compound  method  interface energy [J/m^2]
ErPt3 on an InAlAs2 (001) substrate  ML-r2SCAN  0.42
NbIr on a F-terminated diamond (111) substrate  ML-r2SCAN  -2.93
ScB2 on a ZnS (001) substrate  ML-r2SCAN  0.27
TiB on a N-terminated diamond (100) substrate  ML-r2SCAN  1.57
TiCu2Al on an InGaP2 (001) substrate  ML-r2SCAN  0.49
Y2C on an O-terminated diamond (110) substrate  ML-r2SCAN  -4.07
YZn3 on a H-terminated diamond (110) substrate  ML-r2SCAN  0.21
YPt3 on a BP (001) substrate  ML-r2SCAN  0.73
Ti2N on diamond(110)  ML-r2SCAN  3.66
ScRh on a Ge (100) substrate  ML-r2SCAN  0.59
Y5Sn3 on a Ga2AsSb (001) substrate  ML-r2SCAN  -0.87
BaSi6 on a Ga2AsP (001) substrate  ML-r2SCAN  -0.51
ZrPt3 on an InAs (110) substrate  ML-r2SCAN  0.94
YRh5 on a GaP (100) substrate  ML-r2SCAN  -1.11
Ti3Sb on a GaAs (100) substrate  ML-r2SCAN  -0.05
Ir on an AlSb (110) substrate  ML-r2SCAN  0.03
ScPd2Ga on AlN(000-1)  ML-r2SCAN  1.42
Ti5Si3 on a β-Ga2O3 (001) substrate  ML-r2SCAN  -1.35
ScNiSi on an InGaAs2 (001) substrate  ML-r2SCAN  0.23
YPt2 on a 4H-SiC (000-1) substrate  ML-r2SCAN  1.07
ZrNi2Ga on AlGaN2(10-10)  ML-r2SCAN  0.68
ScPt3 on an O-terminated diamond (111) substrate  ML-r2SCAN  -2.95
Nb3Au2 on an AlN (000-1) substrate  ML-r2SCAN  2.13
IrSn on an AlGaN2 (10-10) substrate  ML-r2SCAN  1.90
IrSi on an InAlAs2 (110) substrate  ML-r2SCAN  1.24
Nb3Sn on a ZnO (000-1) substrate  ML-r2SCAN  -1.49
AuGa on an InAs (110) substrate  ML-r2SCAN  0.54
Ag on an AlGaN2 (0001) substrate  ML-r2SCAN  1.66
TiAl2 on a Cd2SeTe (001) substrate  ML-r2SCAN  0.73
CrSi on an AlGaN2 (000-1) substrate  ML-r2SCAN  1.86
Gd3Si5 on a 3C-SiC (100) substrate  ML-r2SCAN  1.88
Cr3Ga on an InP (100) substrate  ML-r2SCAN  1.14